Within ML-r2SCAN meta-GGA, Na6PdF8 (I4/mmm, tetragonal) is found to have a hole effective mass mh* of 12.5 m_0.
Within ML-r2SCAN meta-GGA, CsNa2VF8 (I-4m2, tetragonal) is found to have a hole effective mass mh* of 8.2 m_0.
Within ML-r2SCAN+rVV10, K2BaPa2S7 (I4/mmm, tetragonal) is found to have a hole effective mass mh* of 1.12 m_0.
Within ML-r2SCAN meta-GGA, NaCuHf2Se5 (Cmcm, orthorhombic) is found to have a hole effective mass mh* of 0.56 m_0.
K8Ta7MoO23N (P4mm, tetragonal) was studied in ML-r2SCAN meta-GGA, where its hole effective mass mh* equals 1.86 m_0.
Mn2SiTeF6 (C2, monoclinic) was studied in ML-r2SCAN+U, where its hole effective mass mh* equals 2.55 m_0.
Fe4CO4 (Cmc21, orthorhombic) was studied in ML-r2SCAN meta-GGA, where its hole effective mass mh* equals 16.1 m_0.
ClBr2F6 (P-1, triclinic) was studied in ML-r2SCAN+rVV10, where its hole effective mass mh* equals 3.8 m_0.
Within ML-r2SCAN+rVV10, CsPrCdS3 (Immm, orthorhombic) is found to have a hole effective mass mh* of 1.36 m_0.
Within ML-r2SCAN meta-GGA, LaMg3Zr3MoN9 (Cc, monoclinic) is found to have a hole effective mass mh* of 2.09 m_0.
Rb4ZrF7 (C2/m) was studied in ML-r2SCAN+U, where its hole effective mass mh* equals 11.9 m_0.
AgTa3O8 (Cm, monoclinic) was studied in ML-r2SCAN meta-GGA, where its hole effective mass mh* equals 5.9 m_0.